Estimated by a model fitted to DFT

| formula | space group | system | method | remark | result |
|---|---|---|---|---|---|
| SiC | P63mc | P on interstitial sites [+1], 4H | surrogate HSE06 | - | migration barrier 1.55 eV |
| wurtzite AlN | P63mc | boron at an aluminum site next to gallium in place of one nitrogen atom | surrogate HSE06 | shallow levels aren't counted | transition level for 0/-1 relative to the VBM 3.68 eV |
| CuAu-I ordered InGaAs2 | P-4m2 | H interstitial beside a Te_As substitution, an ordered alloy | ML-predicted HSE06 | - | complex binding energy with E_F at the valence band's top -0.37 eV |
| beta-Ga2O3 | - | Mo at a site normally held by Ga paired with a single Fe atom replacing Ga at nearest-neighbour distance | ML-estimated HSE06 | shallow levels aren't counted | ε(0/-1) measured down from the conduction band edge 0.34 eV |
| monoclinic ZrO2 | - | Cl_O-Fe_Zr complex | ML-estimated HSE06 | - | complex binding energy for total charge 0 0.96 eV |
| α-Al2O3 | - | H_i-Na_i complex | estimated HSE06 | - | stabilization energy of the pair in H_i(-1) + Na_i(+1) → H_i–Na_i(0) 0.96 eV |
| InGaZnO4 | P2/m | complex of an As atom occupying an In site and P replacing an O atom, an ordered alloy | surrogate HSE06 | - | complex binding energy, As_In(+2) + P_O(+1) → As_In–P_O(+3) 0.38 eV |
| alpha-quartz SiO2 | P3221 | Sb atom occupying a Si site next to a vacancy on the O site | surrogate HSE06 | - | complex binding energy, Sb_Si(+1) + v_O(+2) → Sb_Si–v_O(+3) -1.35 eV |
| β-Si3N4 | - | Mn_i defect paired with an interstitial K atom at nearest-neighbour distance | ML-estimated HSE06 | - | charge-conserving binding energy for K_i(-1) + Mn_i(-1) → K_i–Mn_i(-2) 0.44 eV |
| zircon, ZrSiO4 | - | Sn on Si's site next to Sn on Si's site | surrogate HSE06 | - | binding energy (positive if they attract) (Sn_Si(0) + Sn_Si(+1) → Sn_Si–Sn_Si(+1)) 0.06 eV |
| germanium | - | Bi_Ge-Li_i pair | ML-predicted HSE06 | - | binding energy (positive if they attract) (Bi_Ge(+1) + Li_i(+1) → Bi_Ge–Li_i(+2)) -0.28 eV |
| rutile GeO2 | - | Sc on Ge's site next to interstitial Li | ML-predicted HSE06 | - | complex binding energy for total charge 0 0.57 eV |
| wurtzite GaN | - | Si on Ga's site next to interstitial Cu | surrogate HSE06 | shallow levels aren't counted | transition level below conduction band (+3/+2) 3.18 eV |
| hexagonal La2O3 | - | 1NN complex of Si at a site normally held by La with substitutional Si on the La site | ML-predicted HSE06 | - | binding energy (positive if they attract) (Fermi level at the conduction band's bottom) 0.65 eV |
| zinc-blende ZnS | F-43m | nearest-neighbor pair of a Sc atom occupying a Zn site and substitutional Hf on the Zn sublattice | ML-estimated HSE06 | - | defect-pair binding energy for Hf_Zn(0) + Sc_Zn(+1) → Hf_Zn–Sc_Zn(+1) 0.38 eV |
| silicon | - | Cl_i carrying total charge -1 | ML-predicted HSE06 | - | hopping barrier for long-range diffusion 1.24 eV |
| cuprite Cu2O | - | substitutional Sn on the Cu site directly beside substitutional Li on the Cu site | estimated HSE06 | - | binding energy of the +1 complex 0.17 eV |
| rock-salt MgO | - | F interstitial and P occupying one Mg site side by side | surrogate HSE06 | shallow levels aren't counted | thermodynamic +2/+1 level above the valence band 3.29 eV |
| zircon-type HfSiO4 | - | C_O-Mn_Si pair | surrogate HSE06 | - | binding energy in the neutral charge state 2.74 eV |
| bulk 2H-WS2 | - | substitutional Be on the W sublattice next to Sr in place of one W atom | ML-estimated HSE06 | - | pair binding energy at total charge -1 1.85 eV |
| GaSb | F-43m | Mn on interstitial sites [+1], zinc-blende | surrogate r2SCAN | - | activation energy for migration 0.32 eV |
| anatase TiO2 | - | nearest-neighbor pair of a Li_i interstitial and Br in place of one O atom | estimated HSE06 | - | defect-pair binding energy for Br_O(+3) + Li_i(+1) → Br_O–Li_i(+4) -0.18 eV |
| ferroelectric orthorhombic HfO2 | - | Sn-on-Hf substitution in the first coordination shell of Ta substituting for Hf | surrogate HSE06 | - | E_B (neutral) 0.1 eV |
| MoS2 | - | 0 state of Cu on interstitial sites, bulk 2H | surrogate HSE06 | - | rate-limiting migration barrier 0.54 eV |